The numbers that follow are not calculations or measurements: all are machine-learned estimates of what the specified method would give. Some random noise has been added.

ML-r2SCAN predicts the relaxed adhesion energy (work per area to split the interface, minimized over which surface keeps the impurity) for an interface holding 7.0 B atoms per square nanometre between Cu(111) and rock salt-type TiN(001) (remark: not checked against measurements) to be 2.4 J/m².
ML-r2SCAN+rVV10 | the Ta(110)-on-TiO2-ended cubic perovskite-type SrTiO3(001) interface carrying C impurities at 5.9e14 cm⁻² (remark: this method failed a lab check: a work of adhesion's change between two substrates) | interfacial work of separation | 2.7 J/m²
The ML-r2SCAN number for the segregation energy of one Ta atom in an interstitial position at the junction of Y (hcp) and Ge(111) (remark: an idealized interface) is about -2.3 eV.
In the ML-r2SCAN description of the Mo interstitial at the junction of Rh2Si and Si(111) (remark: an idealized interface), the dopant segregation energy (positive if the dopant prefers the semiconductor interior to every interface site) is -2.30 eV.
